Approximate values: calculated results with some random noise added.

The pairing energy (Fermi energy at mid-gap, positive = bound) that approximate HSE06 assigns to Be on B's site next to Si on B's site in h-BN (P63/mmc) is about 1.2 eV.
According to approximate HSE06, the E(impurity at interface) − E(impurity in bulk Ge) for As substituting for Ge or Si at the interface of Ge grown on Si₀.₂₅Ge₀.₇₅(001) (1.59×10¹⁴ atoms/cm²) (remark: the alloy is an ordered stand-in) equals -0.01 eV.
Modelling In migration by the vacancy mechanism in Ru (P63/mmc, hcp, on Ru's site, paired with a vacancy of Ru) with approximate r2SCAN, one finds that the vacancy formation energy (Evf) is 2.95 eV.
Approximate dielectric-dependent hybrid with spin–orbit coupling | LaScO3/PbZr0.75Hf0.25O3 on PrScO3(001) (remark: this method failed a lab check: barrier for electrons) | band offset CBM(second layer) − CBM(first layer) | about -2.50 eV
The value we adopt for the approximate r2SCAN migration energy (Em) for three-dimensional transport of Zn hopping between interstitial positions in Sc₂O₃ (Ia3̄, no. 206, bixbyite, charge state 0) is about 1.07 eV.
The approximate PBE0 (2−/0) thermodynamic transition level above the valence band edge for a pair made of Ba incorporated on the Hf sublattice and Sr incorporated on the Hf sublattice in monoclinic HfO₂ (remark: the host may rearrange around Ba_Hf–Sr_Hf(0)) is about 2.2 eV.
Approximate r2SCAN energy to move the dopant from the germanium interior to the Si₀.₅Ge₀.₅ interior for the Si₀.₅Ge₀.₅/Ge(001) heterojunction with an interfacial Ge or Si atom replaced by P (1.55×10¹⁴ atoms/cm²) (remark: the alloy is an ordered stand-in): about -0.4 eV.
At the approximate HSE06 level, the migration barrier along [0 0 1] for Pt migration by the interstitial mechanism in ZrSiO4 (I41/amd, zircon-type, charge 0) is 0.69 eV.
Evaluating the shift of the VBO and CBO (In₀.₂₅Ga₀.₇₅N − GaN) for Mn in place of Ga or In at the interface of In0.25Ga0.75N on GaN(0001) (2.85×10¹⁴ per cm²) (remark: a nearly equal site gives another shift) with approximate HSE06 gives 0.14 eV.
Question: For Sc migration by the vacancy mechanism in GaP (F-43m, zinc-blende, on Ga's site, paired with a vacancy of Ga, charge -3), what is the maximum E_saddle among steps that move the dopant in approximate r2SCAN? Answer: 0.35 eV.
Checked the approximate r2SCAN (VASP, on a learned potential's structure, cutoff ev: 450, mesh ang: 32) energy of segregation per defect for Cu Σ11(332) GB + O (interstitial, site 1) and got about -1.1 eV.
For the φBn of the titanium trialuminide (001) (I4/mmm)/thorium disulfide (100) (Pnma) interface (remark: this method failed a lab check: a barrier's change between two metals on one substrate), approximate r2SCAN+rVV10 with HSE06 band edges yields about -0.65 eV.
